Estimates, from a fitted model

# ML-estimated heat conductivity [W/m·K]; ML-estimated compression modulus [GPa]
Fe₁.₄₆Mg₀.₅₄SiO₄ is 2.85, 137
BiCl₂CuO (Cmcm) is 0.78, 51
KO₈TbW₂ is 2.85, 110
Ag3TaS3.8Te0.2 is 0.69, 24.1
AgCsI₂ is 0.262, 13.6
PbPdTe (F4̄3m) is 3.70, 70
aluminium monosulfide is 11.6, 31.9
Ge₄La₂Nd₄O₁₇ is 1.91, 128